Values estimated by a neural network (not first-principles results).

[ML-r2SCAN meta-GGA] NaSi17 type-II silicon clathrate(1 1 0) surface: WF = 4.47 eV
[ML-r2SCAN and r2SCAN+rVV10] triclinic ZrHg2Sb3I4 [P-1]: static ε_r = 13.5
[ML-r2SCAN+rVV10] non-crystalline Al0.56Mg0.44O1.28 (remark: a learned potential made the glass): material density = 3.01 g/cc
[ML-r2SCAN+rVV10] non-crystalline Ta0.71Te0.29OxNy (N/(N+O) = 0.31) (remark: a learned potential made the glass): Young's modulus of elasticity = 97 GPa
[ML-DFT (PBEsol)] tetragonal Ca8Al2Ga6Sn3Ge [I-4m2]: shear modulus μ = 33.0 GPa
[ML-r2SCAN meta-GGA] trigonal ZrSn2Se6 [P3]: formation enthalpy = -0.77 eV atom⁻¹
[ML-r2SCAN+D3] non-crystalline As33S28Sb13Te26 (remark: a learned potential made the glass): form. energy = -0.01 eV atom⁻¹
[ML-r2SCAN+D3] non-crystalline As42Ge20S12Se26 (remark: a learned potential made the glass): estimated E_g excluding tail states = 1.48 eV
[ML-r2SCAN+rVV10] Pnma GdScO3(110) on R-3 CaPdF6(12-32) (remark: this method failed a lab check): work per unit area to separate the interface into two free surfaces = 1.72 J/m2
[ML-r2SCAN+rVV10 with HSE06 band edges] film of Bi2O2Se(103) [I4/mmm] on Ba3CdNb2O9(01-11) [P-3m1]: valence band offset E_v(Bi2O2Se) − E_v(Ba3CdNb2O9) = 1.69 eV
[ML-r2SCAN+rVV10] orthorhombic As(BF4)F4 [Cmcm]: shear modulus μ = 6.2 GPa
[ML-r2SCAN+rVV10] amorphous Ca48Si32Ba20 oxide (remark: a learned potential made the glass): material density = 3.56 g/cc
[ML-r2SCAN+rVV10] Sm(0001) [P63/mmc] on an InGaP2(100) [P-4m2] [zincblende (110)] substrate (remark: this method failed a lab check): work per unit area to separate the interface into two free surfaces = 2.44 J/m2
[ML-r2SCAN+rVV10] RuAl(110)/V2C(110) interface (remark: this method failed a lab check): reversible work per unit area to separate the interface into two free surfaces = 4.29 J/m2
[ML-r2SCAN meta-GGA] In8V7O28(NO4) [Cmm2]: static ε_r = 10.6
[ML-r2SCAN and HSE06] monoclinic SrNb(AsO4)2 [C2/m]: static ε_r = 14.4